| formula | symmetry | system | functional | remark | result |
|---|---|---|---|---|---|
| β-In0.25Al0.75GaO3–β-In0.5Al1.5O3 heterointerface, strained to β-Ga2O3 (001) | - | - | an ML model of a dielectric-dependent hybrid+SOC | this method failed a lab check | electron barrier from the first layer into the second 0.4 eV |
| Mn2RhNi2Si | C2/m | - | ML-r²SCAN | - | shear modulus 79 GPa |
| Hf-Ni-Ir-Al compound HfNiIrAl | F-43m | - | ML-r²SCAN | - | shear modulus 67 GPa |
| hafnium metal (Hf) | P6/mmm | dilute Mn solute | ML-r²SCAN | - | heat of solution from its element 0.5 eV |
| Li4Mo4N7 (lithium molybdenum nitride) | R3m | (11-20)-oriented surface | ML-r²SCAN | - | surface energy 2.4 J/m2 |
| LaYAl6O12 | Imm2 | V on Y's site | ML-HSE06 | further charges may be stable | transition level above valence band (+1/0) 1.9 eV |
| (Lu2O3)0.667(TiO2)0.333 glass | - | - | ML-r²SCAN+rVV10 | a learned potential made the glass | formation energy -3.7 eV/atom |
| bilayer of ZrTe5 | - | - | ML-r²SCAN+rVV10 | this method failed a lab check | work of separation 0.27 J/m² |
| NiAuF6 (nickel gold fluoride) | C2/c | - | ML-r²SCAN | - | mean electron effective mass 3 m_e |
| Hf2ThAl7Tl3S18 | P-1 | temperature: 300 | ML-r²SCAN+rVV10 | - | mean lattice thermal conductivity with one isotope of each element at 300 K by the Boltzmann equation in r2SCAN 0.6 W/(m K) |
| Cr3Ge on an InAlP2(110) substrate | - | - | ML-r²SCAN with HSE06 band edges | this method failed a lab check | electron barrier 1.0 eV |
| PbTiO3/LaScO3 on La0.5Bi0.5ScO3(001) | - | - | an ML model of a dielectric-dependent hybrid+SOC | this method failed a lab check | hole barrier from the first layer into the second 1.1 eV |
| In0.5Ga0.5As/AlAs0.375Sb0.625 on GaAs0.0625Sb0.9375(001) | - | - | ML-HSE06+SOC | this method failed a lab check | electron barrier from the first layer into the second 1.0 eV |
| In0.375Ga0.625As0.5Sb0.5–Ga0.1875Al0.8125Sb heterointerface, strained to GaSb (001) | - | - | ML-HSE06+SOC | this method failed a lab check | electron barrier from the first layer into the second 1.0 eV |
| MnIn2Fe7SnO14 | P21/c | - | ML-HSE06 | - | electronic permittivity 4.7 |
| (0 0 1) Ba5SiO4Cl6 surface | C2/c | from the bulk band edges | ML-r²SCAN | - | ionization energy 5.5 eV |
| Au2Ga on a CdTe(110) substrate | - | - | ML-r²SCAN with HSE06 band edges | this method failed a lab check | electron barrier 0.3 eV |
| Ba2AgF6 | C2 | - | ML-r²SCAN | - | static dielectric constant 10 |
| LiAlVF6 | P-31c | - | ML-r²SCAN+U and HSE06 | - | static dielectric constant 5.2 |
| ordered In0.25Al0.75Sb | P21 | - | ML-r²SCAN and r²SCAN+rVV10 | - | static dielectric constant 12 |
| Ca4Ge3Si | Pmm2 | (100) surface | ML-r²SCAN | - | work function 3.0 eV |
| ScGe3N5 | P63/m | - | ML-r²SCAN | - | hole mass 1.8 m_e |
| (TiO2)0.451(SiO2)0.393(La2O3)0.156 glass | - | - | ML-r²SCAN | a learned potential made the glass | predicted gap with tail states 3.3 eV |
| Tc(0001) on top of LuMg(110) | - | - | ML-r²SCAN+rVV10 | this method failed a lab check | work of separation 3.5 J/m² |
| Ca3Y3ScTi4Al4Rh | P-3m1 | - | ML-r²SCAN | - | phonon-limited resistivity at 300 K 141 μΩ cm |
| Zr4InGeN2 | P-6m2 | - | ML-r²SCAN | - | shear modulus 86 GPa |
| SrBaAu4 | P6/mmm | (11-22) surface | ML-r²SCAN | - | work function 3.0 eV |
| BaHgO2 | P6322 | Dy on Ba's site | an ML model of the study of a defect (r²SCAN+rVV10, against HSE06's band edges, with one trapped carrier's self-interaction removed) | further charges may be stable | defect's formation energy in mid-gap, under the growth that favours it 1.2 eV |
| cadmium(II) selenide (CdSe) | P63mc | C_Se | ML-r²SCAN+rVV10 with HSE06 band edges | further charges may be stable | transition level above valence band (0/-1) 0.9 eV |
| Ga0.75In0.25As–Ge heterointerface, strained to GaAs (001) | - | - | ML-HSE06+SOC | this method failed a lab check | electron barrier from the first layer into the second 0.2 eV |
| SrMnF4 (strontium manganese fluoride) | Cmc21 | neutral V_F, F-rich | ML-r²SCAN+U | - | formation energy 6.1 eV |
| CdBeS2 (cadmium beryllium sulfide) | I-42d | S_Cd, in the growth that favours it most | ML-r²SCAN+rVV10 with HSE06 band edges | further charges may be stable | formation energy with Fermi level in mid gap 1.9 eV |